Rb₃Ag₃As₂ (space group R3̄m) by ML-r2SCAN+rVV10 -> hole effective mass m_p* 1.2 m_0
C5H3AgN6 (space group P21/c) by ML-r2SCAN+rVV10 -> hole effective mass m_p* 6 m_0
H₂₈C₂₁N₃O₁₂ (space group P2₁/c) by ML-r²SCAN -> hole effective mass m_p* 13 m_0
MgTi₃O₄N₂ (space group P1) by ML-r²SCAN -> hole effective mass m_p* 2.3 m_0
Ba₂AlGaSe₅ (space group Pmm2) by ML-r2SCAN+rVV10 -> hole effective mass m_p* 1.2 m_0
Cs₂KErCl₆ (space group Fm3̄m) by ML-r2SCAN+rVV10 -> hole effective mass m_p* 3.0 m_0
SrEuF₄ (space group P4/mmm) by ML-r²SCAN -> hole effective mass m_p* 30 m_0
AgCuIn2S4 (space group I-42m) by ML-r²SCAN -> hole effective mass m_p* 1.0 m_0
Er3SiO4(SeO3)2Cl (space group Pnna) by ML-r²SCAN -> hole effective mass m_p* 5 m_0
CaMgSi2P4 (space group I-4) by ML-r²SCAN -> hole effective mass m_p* 0.8 m_0
C₁₀H₆Cl₆HgN₂ (space group P4̄b2) by ML-r2SCAN+rVV10 -> hole effective mass m_p* 5 m_0
Zn₃AlO₄F (space group Pnma) by ML-r²SCAN -> hole effective mass m_p* 2.4 m_0
RbNaZrO3 (space group R-3c) by ML-r²SCAN -> hole effective mass m_p* 3.0 m_0
Sr₂MnGe₃(PO₄)₆ (space group P1̄) by ML-r²SCAN -> hole effective mass m_p* 25 m_0
Lu2SeS2 (space group Cmc21) by ML-r2SCAN+rVV10 -> hole effective mass m_p* 0.7 m_0
C10H14DyN3O10 (space group Pm) by ML-r2SCAN+rVV10 -> hole effective mass m_p* 6 m_0
ordered Hg₀.₅Zn₀.₅BeS₂ (space group I4̄2m) by ML-HSE06 with spin-orbit coupling where it matters, averaged at 300 K, over all directions -> HSE06 mean hole effective mass m_h* 0.8 m_0
CaHBr (space group P1̄) by ML-r²SCAN -> hole effective mass m_p* 1.7 m_0
CdH34C31N6O7 (space group C2/c) by ML-r2SCAN+rVV10 -> hole effective mass m_p* 11 m_0
Li4Bi3Sb9S20 (space group P21/m) by ML-r²SCAN -> hole effective mass m_p* 1.3 m_0
Y₃O₂F₄ (space group C2) by ML-r2SCAN+U -> hole effective mass m_p* 3 m_0
Ca2Mn2S2O13 (space group P-1) by ML-r²SCAN -> hole effective mass m_p* 10 m_0
Tl₂HgSnSe₄ (space group I4̄2m) by ML-r2SCAN+rVV10 -> hole effective mass m_p* 0.6 m_0
BaNi(ThO₃)₂ (space group R3̄) by ML-r2SCAN+U -> hole effective mass m_p* 2.2 m_0
V₃PdF₁₅ (space group R3̄) by ML-r2SCAN+U -> hole effective mass m_p* 16 m_0
AgSbP2S6 (space group P-1) by ML-r2SCAN+rVV10 -> hole effective mass m_p* 1.4 m_0
Hg₂Ga₃Si₃O₁₂F (space group P2₁/m) by ML-r2SCAN, averaged at 300 K, over all directions -> ⟨m_h*⟩ 6 m_0
GaGeSe (space group R3̄m) by ML-r²SCAN -> hole effective mass m_p* 0.27 m_0
Cs3KTe2 (space group P-4m2) by ML-r2SCAN+rVV10 -> hole effective mass m_p* 3 m_0
Tc₆H₁₂Se₅S₁₀O₃ (space group Cc) by ML-r2SCAN+rVV10 -> hole effective mass m_p* 8 m_0
Sr₇SnN₆ (space group Ibam) by ML-r²SCAN -> hole effective mass m_p* 2.9 m_0
Sb2BeVO6 (space group P4mm) by ML-r2SCAN+U -> hole effective mass m_p* 9 m_0